Ga$_{4}$P$_{3}$O$_{12}$ in P$\bar{1}$, No. 2; ML-r²SCAN+U; electron density of states mass: 4 m_e
TiTlK$_{2}$Cl$_{6}$ in P1, No. 1; ML-r²SCAN+U+rVV10; electron density of states mass: 6 m_e